## C12H8CuN4O2 (P2_1)
ML-r2SCAN+rVV10 results
ε(0): 4.22

## NiAl(110) on OsB2(210) (ruthenium diboride structure)
ML-r2SCAN+rVV10 results
remark: this method failed a lab check
interface separation energy: 3.06 J m-2

## CrAlGeO4F (C2/c), (111) surface, from the bulk band edges
ML-r²SCAN results
ionization energy: 4.89 eV

## a-Si0.74Y0.19Al0.07O1.87
an ML model of a learned potential results
volumetric mass density: 2.76 g/cm3

## Sn2SeS3 (Pmn2_1)
ML-r2SCAN+rVV10 results
m_e*: 0.44 m₀

## BaSr12P6Cl4F6 (P-1)
ML-r²SCAN results
hole effective mass: 3.08 m₀

## BiAgSnF6 (P1)
ML-r²SCAN results
rigidity modulus: 12.8 GPa

## CaAlSiO4Cl (C2/c), Si vacancy
ML-r2SCAN with HSE06 band edges results
remark: further charges may be stable
(+1/0) level relative to the valence band maximum: 2.32 eV